According to ML-HSE06 with spin–orbit coupling, the In0.4375Al0.1875Ga0.375As/Al0.875Ga0.125As0.4375Sb0.5625 heterojunction on Al0.875Ga0.125As0.4375Sb0.5625(001) has an estimated second layer's gap of 1.51 eV.

According to ML-HSE06, MoPaLi2O6 [P-1] has an estimated band gap with spin-orbit coupling of 1.43 eV.

According to ML-r2SCAN, ordered Sr0.5Ca0.5AuGe [P3m1] has an elastic constant (C44) of 29.5 GPa.

According to ML-r2SCAN+rVV10, InSn2Sb3 [Cc] has a rms Fermi velocity of 3.97 ×10⁵ m/s.

At the ML-r2SCAN shifted to the HSE06 gap level, ScPbO2F [P4/mmm] shows a direct absorption at 589 nm of 0.0 per μm.

According to ML-r2SCAN shifted to the HSE06 gap, Li2ZnN4H8 [P21/c] has a Abbe number of 34.6.

At the ML-r2SCAN+U level, MgTiFe3Cl6F9 [I-4m2] shows a largest atomic moment of 4.0 μB.

According to ML-r2SCAN+rVV10 shifted to the HSE06 gap, PbSe2S2O4F2 [P-1] has a refractive index at 589 nm of 1.93.

According to ML-r2SCAN, In2Ir2Ca [I4/mmm] has a plasmonic quality −ε1/ε2 at 633 nm of 0.16.

According to ML-r2SCAN, At7VSe6 [P213] has a r2SCAN gap without the coupling of 0.60 eV.

At the ML-r2SCAN level, RuAu2S5 [Cmmm] shows a lead of parallel spins over the best other order of -10 meV per magnetic atom.

At the ML-r2SCAN level, Ba16Sr9Pa3Pt2O22 [Cmmm] shows a states at Fermi level of 0.241 per eV per atom.

According to ML-r2SCAN shifted to the HSE06 gap, Zr3Ca2Si3O16 [P1] has a refractive index at 589 nm (along c) of 1.76.

According to ML-r2SCAN with spin–orbit coupling, NaAg5F6 [C2/m] has a valence spin splitting coefficient α of 0.0000 eV Å.

According to ML-HSE06, CaSr11Lu24O48 [Imm2] has an estimated band gap with spin-orbit coupling of 4.72 eV.

At the ML-r2SCAN+rVV10 level, CrReNiO6 [P-1] shows an estimated least direct gap of 1.17 eV.

At the ML-r2SCAN level, GaIn2PtBa [Imm2] shows an absorption of a small sphere in water (400 to 700 nm) of 21.0 μm²/μm³.

According to ML-r2SCAN, a neutral oxygen monovacancy (VO) in Ga4SrO7 [C2/c] (oxygen chemical potential at its upper limit) has a unrelaxed formation energy of 4.88 eV.

At the ML-r2SCAN level, Ba2Mg3Ag2 [C2/m] shows a plasmonic quality −ε1/ε2 at 633 nm of 0.74.

At the ML-r2SCAN level, Ti5Ru6Si [Cmmm] shows a longitudinal sound speed of 6.98 km/s.

At the ML-r2SCAN+rVV10 level, AgSr6C2 [C2/m] shows a density of 3.36 g/cm³.

According to ML-HSE06, K2GeSi3O9 [P63/m] has an estimated least direct gap of 6.62 eV.

At the ML-r2SCAN+rVV10 level, glassy Se0.65Te0.29Sb0.06 (remark: a learned potential made the glass) shows a mean coordination of 2.2.

According to ML-r2SCAN, Al2Ir3Ba3 [P-62m] has an interband ε2 (0.5 eV) of 35.4.

According to ML-r2SCAN, Au4Pt9Pd3Al16Ca8 [Amm2] has an estimated band gap with spin-orbit coupling of 0.00 eV.

According to ML-r2SCAN, SrV3NiSe4S4N2 [C2/m] has a net magnetic moment of 0.004 μB/atom.

At the ML-r2SCAN+rVV10 and r2SCAN level, CsAuSe [Cmcm] shows a total infrared intensity of 140 km/mol.

According to ML-r2SCAN+rVV10, SrBr2 [Pa-3] has a cohesive energy of 3.96 eV/atom.

At the ML-r2SCAN level, BeHgI4 [I41cd] shows a Young's modulus of 13.6 GPa.

According to ML-r2SCAN+rVV10 with HSE06 band edges, NiO(100) (Fm-3m) on As2Te3(010) (P21/c) has a conduction offset (film less substrate) of 2.89 eV.

According to ML-r2SCAN+U and HSE06, Te2O2F3 [P-42m] has an electronic polarisability of 12.4 Å³ per formula unit.

At the ML-r2SCAN+rVV10 level, SnGa2Te(001) [I-42d] shows an estimated gap at face of 0.34 eV.